Ca5MgZn2 (space group I4/mcm, no. 140)
functional: ML-r2SCAN meta-GGA
figure of merit ρλ along the optimal transport axis: 18.8 ×10⁻¹⁶ Ω m²

Ba2Y8Fe13 (space group P-3m1, no. 164)
functional: ML-r2SCAN meta-GGA
figure of merit ρλ along the optimal transport axis: 24.1 ×10⁻¹⁶ Ω m²

CaScAlGe2 (space group C2/m)
functional: ML-r2SCAN meta-GGA
figure of merit ρλ along the optimal transport axis: 40.5 ×10⁻¹⁶ Ω m²

MgLa2Bi (space group P4/mmm, no. 123)
functional: ML-r2SCAN meta-GGA
figure of merit ρλ along the optimal transport axis: 28.7 ×10⁻¹⁶ Ω m²

Ba6CaLa6InNi4 (space group P21/c)
functional: ML-r2SCAN meta-GGA
figure of merit ρλ along the optimal transport axis: 42.8 ×10⁻¹⁶ Ω m²

YSc2ZrN4 (space group Imma)
functional: ML-r2SCAN meta-GGA
figure of merit ρλ along the optimal transport axis: 17.2 ×10⁻¹⁶ Ω m²

Sr2Rh3InAl4 (space group P-4m2, no. 115)
functional: ML-r2SCAN meta-GGA
figure of merit ρλ along the optimal transport axis: 11.6 ×10⁻¹⁶ Ω m²

SrRhMnGa (space group R3m)
functional: ML-r2SCAN meta-GGA
figure of merit ρλ along the optimal transport axis: 16.4 ×10⁻¹⁶ Ω m²